Estimates from a network trained on simulations for possibly hypothetical materials (not simulated directly).

crystal & symmetry & system & method & γ_surf [J/m2] \\
\hline
Hg6Cd11SnSe6O12 & P1 & (100) surface & ML-r2SCAN+rVV10 & 0.51 \\
NiGe3 & Fmmm & (012) surface & ML-r²SCAN & 0.71 \\
BiPt2N6 & P-31m & (10-10) surface & ML-r²SCAN & 0.65 \\
Ca2AlTaO6 (101) surface & P4/mmm & - & ML-r2SCAN+rVV10 & 1.47 \\
NaMg10GaTe5S7 (001) surface & I-42m & - & ML-r²SCAN & 0.60 \\
MgBeAs4 (011) surface & Pc & - & ML-r²SCAN & 0.62 \\
BaCo3N2 & P-3m1 & (0001) surface & ML-r²SCAN & 0.71 \\
LaNiGe2 & Cmcm & (010) surface & ML-r²SCAN & 1.34 \\
Sc8Ru2Au & Imm2 & (051) surface & ML-r²SCAN & 1.44 \\
Zr6PTe2 (21-30) surface & P-62m & - & ML-r²SCAN & 1.31 \\
Ba3RuO5 (001) surface & Amm2 & - & ML-r²SCAN & 0.52 \\
Ca4In2O9 & P321 & (10-11) surface & ML-r²SCAN & 0.98 \\